Estimated by a model fitted to DFT

We ran surrogate HSE06 hybrid DFT on Nb on Y's site next to interstitial Cu in cubic Y2O3 (Ia-3) (remark: shallow levels aren't counted) and found that its transition level above valence band (+1/-1) is 4.8 eV.
When the Mo_Hf–Be_Hf center in monoclinic hafnium oxide (No. 14) is calculated with ML-HSE06 hybrid DFT (remark: shallow levels aren't counted), the transition level above valence band (-1/-2) is 3.81 eV.
We ran ML-estimated HSE06 hybrid DFT on the Ba_Zr–Al_Zr center in monoclinic zirconia (remark: shallow levels aren't counted) and found that its transition level above valence band (0/-1) is 0.91 eV.
We ran estimated HSE06 hybrid DFT on the Fe_i–As_Si center in α-quartz silica (No. 154) (remark: shallow levels aren't counted) and found that its transition level above valence band (0/-1) is 5.84 eV.
When the P_O–I_O center in α-alumina is calculated with surrogate HSE06 hybrid DFT (remark: shallow levels aren't counted), the transition level above valence band (+2/+1) is 2.8 eV.
We ran surrogate HSE06 hybrid DFT on the Ti_Al–Fe_Al center in w-aluminum nitride (remark: shallow levels aren't counted) and found that its transition level above valence band (+1/0) is 2.6 eV.
When the Zn_Hf–Al_Zr center in ordered Hf0.5Zr0.5O2 (No. 7) (an ordered alloy) is calculated with ML-HSE06 hybrid DFT (remark: shallow levels aren't counted), the transition level above valence band (-1/-3) is 1.67 eV.
When B on C's site next to Zn on C's site in 3C-SiC (F-43m) is calculated with surrogate HSE06 hybrid DFT (remark: shallow levels aren't counted), the transition level above valence band (-1/-2) is 1.78 eV.
When the F_i–Be_In center in bixbyite indium oxide (No. 206) is calculated with ML-predicted HSE06 hybrid DFT (remark: shallow levels aren't counted), the transition level above valence band (-1/-2) is 1.95 eV.
When the W_Ga–Sc_Ga center in alpha-gallium nitride is calculated with surrogate HSE06 hybrid DFT (remark: shallow levels aren't counted), the transition level above valence band (+3/+2) is 1.21 eV.
We ran surrogate HSE06 hybrid DFT on the Nb_In–Mg_Ga center in CuAu-I ordered In0.5Ga0.5As (No. 115) (an ordered alloy) (remark: shallow levels aren't counted) and found that its transition level above valence band (+1/-1) is 0.55 eV.
We ran surrogate HSE06 hybrid DFT on the Si_B–Fe_B center in h-boron nitride (remark: shallow levels aren't counted) and found that its transition level above valence band (0/-1) is 4.21 eV.
We ran ML-predicted HSE06 hybrid DFT on the Na_i–Ga_O center in hexagonal lanthanum oxide (No. 164) (remark: shallow levels aren't counted) and found that its transition level above valence band (-1/-2) is 4.51 eV.
We ran ML-HSE06 hybrid DFT on the Co_i–Ba_Si center in sinoite (disilicon dinitride oxide) (remark: shallow levels aren't counted) and found that its transition level above valence band (+1/0) is 1.77 eV.
When the F_i–Li_Ga center in monoclinic gallium oxide is calculated with ML-HSE06 hybrid DFT (remark: shallow levels aren't counted), the transition level above valence band (+1/0) is 1.04 eV.
When the H_i–Co_i center in cuprite cuprous oxide is calculated with estimated HSE06 hybrid DFT (remark: shallow levels aren't counted), the transition level above valence band (+1/0) is 1.27 eV.